Estimated by a model fitted to DFT

| crystal | method | remark | ideal work of separation [J m⁻²] |
|---|---|---|---|
| P4₂/mnm RuO₂(110)/F4̄3m AgI(110) | surrogate r²SCAN+rVV10 | this method failed a lab check: work of separation | 0.76 |
| Pm-3m LaCd(110) on Fm-3m Li2S(110) | surrogate r²SCAN+rVV10 | this method failed a lab check: work of separation | 1.07 |
| I4₁/a CaMoO₄(001)/I4̄2d SiO₂(100) | surrogate r²SCAN+rVV10 | - | 1.68 |
| P6₃/mmc Zr(101̄0)/P6/mmm YCu₅(101̄0) | surrogate r²SCAN+rVV10 | - | 3.57 |
| P6₃/mmc PtSb(101̄0)/Fm3̄m PbSe(111) | surrogate r²SCAN+rVV10 | this method failed a lab check: work of separation | 0.47 |
| Pm-3m TmIn3(110) on P6/mmm TaB2(10-12) | surrogate r²SCAN+rVV10 | - | 2.85 |
| Pa-3 PdSb2(100) on P-4m2 InGaSb2(001) [zincblende (100)] | surrogate r²SCAN+rVV10 | this method failed a lab check: work of separation | 0.99 |
| C2/c LuNbO₄(221̄)/Fm3̄m HfO₂(111) | surrogate r²SCAN+rVV10 | - | 2.58 |
| Pm3̄m RbGeI₃(110)/Fddd Ag₂SO₄(011) | surrogate r²SCAN+rVV10 | - | 0.4 |
| Cmc21 Ge2ON2(100) on Fm-3m Rb2Se(110) | surrogate r²SCAN+rVV10 | - | 1.37 |
| Pm3̄n W(100)/I4/mcm Zr₂Ni(101) | surrogate r²SCAN+rVV10 | - | 4.84 |
| P6₃/mmc Hf(101̄0)/P4/mmm TiAl(001) | surrogate r²SCAN+rVV10 | - | 3.97 |
| P6₃/mmc Pt₂Si₃(101̄0)/Fm3̄m SrO(100) | surrogate r²SCAN+rVV10 | this method failed a lab check: work of separation | 1.16 |
| Fm-3m Ag(100) on P63/mmc Os(10-11) | surrogate r²SCAN+rVV10 | - | 3.24 |
| P2₁2₁2 Pd₇Se₄(010)/Pa3̄ ZnSe₂(110) | surrogate r²SCAN+rVV10 | this method failed a lab check: work of separation | 1.5 |
| P6₃/mmc Tm(0001)/P4̄2₁c Pd₄S(001) | surrogate r²SCAN+rVV10 | - | 4.59 |